ML-HSE06 predicts that CoV8O20 in P-4 has an electron effective mass of 2.8 m_e.
ML-r2SCAN gives a (12-32)-oriented surface of Nb12AgGa3 in R-3c, No. 167 a surface energy of 2.20 J/m2.
ML-PBEsol gives Be3In4Bi2Te12 in R-3m, No. 166 a bulk modulus of 28.0 GPa.
ML-r2SCAN predicts that Os on β-Ga2O3(001) has an interface energy of 3.37 J/m².
ML-HSE06 gives CsCoC4O4 in I-4 an estimated band gap of 5.14 eV.
ML-r²SCAN+rVV10 predicts that lead selenide (110) on top of hexagonal cadmium sulfide (10-10) (remark: this method failed a lab check) has a work of separation of 0.54 J/m².
ML-r2SCAN gives Pb3Pt on amorphous HfO2 (remark: a learned potential made the glass; this method failed a lab check) an effective work function of 4.15 eV.
ML-r²SCAN+rVV10 with HSE06 band edges gives a film of rhodium monotelluride (10-10) on magnesium tetraboride (100) (remark: this method failed a lab check) an electron barrier of 1.24 eV.
ML-r²SCAN+rVV10 gives a (1 0 -1)-oriented surface of Cs5N2I4 in P2/m, No. 10 an ionization potential of 3.34 eV.
ML-r2SCAN gives crystalline Ti3Pt on top of a-HfSiO4, interfacial oxygen 4.5 nm⁻² (remark: a learned potential made the glass) a unrelaxed work of separation of 2.60 J/m².
ML-r2SCAN predicts that BaYPt in P4/nmm, No. 129 has a resistivity at 300 K of 68 μΩ cm.
ML-r²SCAN+rVV10 predicts that Si4Bi8Te5S15 in Pmm2, No. 25 has a shear modulus of 15.8 GPa.